Approximate values from a learned model for known or invented materials:

compound  space group  theory  shear modulus G [GPa]
LaAgMg2F8  I4/mmm  ML-DFT-r2SCAN  29.7
ordered In0.8Al0.2N  #20  ML-DFT-r2SCAN  67
Ir2Pd3Rh17Ti2V18  #12  ML-DFT-r2SCAN  100
AgCaInMnTe4  #11  ML-r²SCAN+rVV10  15.1
P2SeTe2  #166  ML-r²SCAN+D4  21.9
PrAlThN3  Imm2  ML-r²SCAN+rVV10  98
Mg11YZn  #12  ML-DFT-r2SCAN  31.9
As4Cr3Hf  #164  ML-r²SCAN+rVV10  66